Approximate values: calculated results with some random noise added.

For a complex of a vacancy on the Si sublattice and a H interstitial in alpha-quartz silicon(IV) oxide, we find the approximate HSE binding energy (positive if they attract) (v_Si(-1) + H_i(+1) → v_Si–H_i(0)) to be about 3.63 eV.
Within the approximate HSE approximation, the binding energy (positive if they attract) (Fermi level at the valence band's top) for a complex of Mg replacing Zn and a F interstitial in InGaZnO4 (indium gallium zinc oxide) (P2/m, ordered alloy phase) (remark: Mg_Zn–F_i can rearrange into a lower defect; F_i can rearrange into a lower defect) takes the value about 0.28 eV.
The table lists the approximate r²SCAN binding energy (positive if they attract) (Mg_Hf(0) + F_i(-1) → Mg_Hf–F_i(-1)) for a complex of Mg replacing Hf and a F interstitial in monoclinic hafnium(IV) oxide (P2_1/c) (remark: Mg_Hf–F_i(-1) can rearrange into a lower defect; Mg_Hf–F_i can rearrange into a lower defect; F_i can rearrange into a lower defect) as 1.3 eV.
Using approximate PBE0, we find that the binding energy (positive if they attract) (Si_Al(+1) + N_i(-1) → Si_Al–N_i(0)) for a complex of Si replacing Al and interstitial N in 2H-aluminium nitride is 1.24 eV.
Modelling a complex of Li replacing Zn and Mg replacing Zn in InGaZnO4 (indium gallium zinc oxide) (P2/m, ordered alloy phase) with approximate HSE, one finds that the binding energy (positive if they attract) (Li_Zn(-1) + Mg_Zn(0) → Li_Zn–Mg_Zn(-1)) is about 0.11 eV.
The binding energy (positive if they attract) (Fermi level at mid-gap) obtained with approximate HSE for a complex of Mg replacing Al and a vacancy on the Al sublattice in α-aluminum(III) oxide (R-3c) (remark: Mg_Al–v_Al(-4) may not be converged; Mg_Al–v_Al can rearrange into a lower defect; v_Al can rearrange into a lower defect) is -1.14 eV.
